Predictions of a model fitted to DFT for known or invented materials (not calculations)

ML-r2SCAN+U run on Na2BeGaF7 (Imma) finished: estimated gap slope with log volume = -3.75 eV
ML-r2SCAN+U run on potassium hexafluoromanganate(IV) (K2MnF6) (#1) finished: estimated gap slope with log volume = 0.14 eV
ML-r2SCAN+U run on Cr3V5Mg2Y4O24 (#8) finished: estimated gap slope with log volume = 1.03 eV
ML-r2SCAN+rVV10 run on Zr2TiN3Cl3 (R-3m) finished: estimated gap slope with log volume = 0.20 eV
ML-r2SCAN+U run on Hg2Zn2OF6 (P-1) finished: estimated gap slope with log volume = -0.61 eV
ML-r²SCAN run on Mg7Ba2O18 (#6) finished: estimated gap slope with log volume = -2.05 eV
ML-r2SCAN+rVV10 run on SnBa4P4 (#218) finished: estimated gap slope with log volume = 0.72 eV
ML-r²SCAN run on MoZn2SrN4 (#62) finished: estimated gap slope with log volume = -0.56 eV
ML-r2SCAN+U run on CdMnSiO4 (Pnma) finished: estimated gap slope with log volume = -0.05 eV
ML-r²SCAN run on Be2BaK2Br8 (#107) finished: estimated gap slope with log volume = -1.61 eV
ML-r2SCAN+rVV10 run on MgCdS2 (P3m1) finished: estimated gap slope with log volume = -2.88 eV
ML-r2SCAN+U run on AgMo2O13P3 (#14) finished: estimated gap slope with log volume = 0.66 eV
ML-r²SCAN run on MoCrEuO6 (#163) finished: estimated gap slope with log volume = -0.76 eV
ML-r²SCAN run on Sr11C2N10 (#136) finished: estimated gap slope with log volume = -1.08 eV
ML-r2SCAN+rVV10 run on As2OSe2 (#2) finished: estimated gap slope with log volume = 1.81 eV
ML-r2SCAN+U run on Sc3PO6 (#148) finished: estimated gap slope with log volume = -1.09 eV
ML-r²SCAN run on Ba9Sn4O (I4/m) finished: estimated gap slope with log volume = 0.68 eV
ML-r2SCAN+U run on SnFe3Sr2F15 (#136) finished: estimated gap slope with log volume = 1.97 eV
ML-r2SCAN+U run on scandium disilicate (Sc2Si2O7) (#12) finished: estimated gap slope with log volume = -4.35 eV
ML-r2SCAN+rVV10 run on YLaSiS5 (#15) finished: estimated gap slope with log volume = 1.06 eV
ML-r2SCAN+rVV10 run on Mg4Se3Te (Pmn21) finished: estimated gap slope with log volume = -4.37 eV
ML-r2SCAN+U run on NbAcRa2O6 (#12) finished: estimated gap slope with log volume = -1.76 eV
ML-r²SCAN run on BiN (P63mc) finished: estimated gap slope with log volume = 2.63 eV
ML-r2SCAN+rVV10 run on ScCuZnS2Se (#63) finished: estimated gap slope with log volume = 0.31 eV